Estimates, from a fitted model

For each compound: ML-estimated fundamental band gap [electron volts]; ML-estimated high-frequency dielectric constant
BaFO | 4.23, 2.7
Si₀.₉₁Sn₀.₀₀₁Ti₀.₀₁₉Bi₀.₀₈Te | 0.87, 14
Mg(BiSe₂)₂ | 0.59, 15
Al₅Ho₃O₁₂ | 6.52, 3.3
Mn₀.₈₄BaGe₀.₁₆O₃ | 2.12, 5.1
Si0.54Ti0.46O2 (P42/mnm) | 3.49, 4.9
Ge₀.₉₈B₀.₀₂O₂ | 4.86, 3.1
Ta₂AgFeO₁₀ | 1.74, 4.7
In₀.₁Al₀.₉As₀.₁P₀.₉ | 2.32, 7.6
Ba₃Sb₂ | 0.81, 10
Ba₁.₇₂₄H₂.₄₄₇F₀.₂₅Cl₀.₇₅ | 3.26, 3.7
Ba₂Si₄O₉F₂ | 7.44, 2.5
Ba₄CN₆Zn₃ | 2.17, 5.2
ErMo₂BiO₉ | 2.83, 4.7
SrSnAgSe₃ | 1.41, 8
BiI₀.₇Br₀.₃ | 0.16, 10
Cs₄Mn₀.₇Fe₀.₃O₃ | 1.93, 3.6
Sn₂SeO | 0.87, 12
Ge0.94Mn0.06Br2 | 2.94, 5.5
CsIn(SnTe₃)₂ | 1.10, 8
Ag2Al2Te3S | 2.34, 6.6
Mo0.26W0.74Se0.8S1.2 | 1.87, 12
Li₁.₈Na₁.₂As | 1.68, 6.4
Nd2CuS4 | 1.83, 7.8